Machine-learning estimates, not calculations

compound & theory & remark & work of separation [J m⁻²] \\
\hline
rhombohedral Sb₂Te₃(0001) deposited on orthorhombic Si₂N₂O(100) & surrogate r2SCAN+rVV10 & - & 0.7 \\
Al-terminated 312 MAX-type Ti₃AlC₂(0001)/Sc(0001) interface & surrogate r2SCAN+rVV10 & this method has passed no lab check, and failed one on pairs that react & 3.05 \\
hexagonal Zn(0001) deposited on hexagonal ScTe(10-10) & surrogate r2SCAN+rVV10 & - & 0.47 \\
P21/c MoO2(010) on P4/mmm TiAl(101) & surrogate r2SCAN+rVV10 & - & 3.46 \\
Fm-3m Cu(110) on I4/mcm Ta2Si(101) & surrogate r2SCAN+rVV10 & - & 3.79 \\
cubic PtSn₂(110) deposited on cubic NdHg(111) & surrogate r2SCAN+rVV10 & - & 2.07 \\
Pm-3m RuAl(111) on P6/mmm YGa2(10-11) & surrogate r2SCAN+rVV10 & - & 3.84 \\
tetragonal Mn₂Au(001) deposited on orthorhombic AuSn₄(010) & surrogate r2SCAN+rVV10 & - & 2.48 \\
orthorhombic Ir₃Si₄(100) deposited on tetragonal Th₂N₂Te(101) & surrogate r2SCAN+rVV10 & this method failed a lab check: work of separation & 1.68 \\
cubic LaMg(110) deposited on hexagonal Ho(10-10) & surrogate r2SCAN+rVV10 & - & 1.85 \\
P6/mmm VB2(10-12) on I4/mcm Hf2Ge(211) & surrogate r2SCAN+rVV10 & - & 4.21 \\
P-3m1 ZrSe2(0001) on R-3m Bi2Te3(0001) & surrogate r2SCAN+rVV10 & - & 0.24 \\
Fm-3m Al(111) on P63mc PbI2(0001) & surrogate r2SCAN+rVV10 & this method failed a lab check: work of separation & 0.26 \\
Pnnm Pd2B(010) on Pnnm PtO2(010) & surrogate r2SCAN+rVV10 & this method failed a lab check: work of separation & 4.39 \\
P4/nmm BiOBr(001) on P4/nmm SrHCl(001) & surrogate r2SCAN+rVV10 & - & 0.49 \\
P6322 Ni3N(0001) on Fm-3m Co2MnSi(110) & surrogate r2SCAN+rVV10 & - & 4.31 \\
orthorhombic Co₂Si(001) deposited on cubic RbBr(100) & surrogate r2SCAN+rVV10 & this method failed a lab check: work of separation & 0.52 \\
cubic PtSn₂(111) deposited on tetragonal Th₂N₂Te(103) & surrogate r2SCAN+rVV10 & this method failed a lab check: work of separation & 0.88 \\
Fm-3m Ir(110) on R-3c LaCuO3(01-12) & surrogate r2SCAN+rVV10 & - & 4.19 \\
rock salt-type TaC(001)/Ce(001) interface & surrogate r2SCAN+rVV10 & this method has passed no lab check, and failed one on pairs that react & 2.43 \\
zircon-type YPO₄(100)/Y(0001) interface & surrogate r2SCAN+rVV10 & this method failed a lab check: a work of adhesion's change between two substrates & 1.32 \\
tetragonal In(001) deposited on TiSi₂(010) (Fddd) & surrogate r2SCAN+rVV10 & - & 1.63 \\
orthorhombic LaRh(010) deposited on tetragonal Sn(100) & surrogate r2SCAN+rVV10 & - & 1.7 \\
cubic YB₆(111) deposited on trigonal ZrS₂(0001) & surrogate r2SCAN+rVV10 & this method failed a lab check: work of separation & 0.53 \\